ML estimates (not calculations):

crystal & method & remark & work of separation [J/m²] \\
\hline
cubic MgS (100) covered by cubic BaO (100) & ML-r2SCAN+rVV10 & this method failed a lab check & 0.77 \\
P4/nmm SrHBr(001) on P4/nmm LaOF(101) & ML-r2SCAN+rVV10 & this method failed a lab check & 0.47 \\
half-Heusler TmNiSb (110) covered by trigonal Sc$_2$C (0001) & ML-r2SCAN+rVV10 & this method failed a lab check & 2.34 \\
orthorhombic PtGe$_2$ (101) covered by monoclinic Ta$_2$Se$_3$ (10-1) & ML-r2SCAN+rVV10 & this method failed a lab check & 0.71 \\
orthorhombic BaPdS$_2$ (110) covered by cubic C (110) & ML-r2SCAN+rVV10 & this method failed a lab check & 0.92 \\
Im-3m Nb(100) on Pm-3n Mo3Ga(100), fit 3 & ML-r2SCAN+rVV10 & this method failed a lab check & 4.76 \\
Im-3m Ta(110) on Pm-3m HoRh(110) & ML-r2SCAN+rVV10 & this method failed a lab check & 3.71 \\
cubic SrTiO$_3$ (100) covered by bcc Mo (110) & ML-r2SCAN+rVV10 & this method failed a lab check & 2.25 \\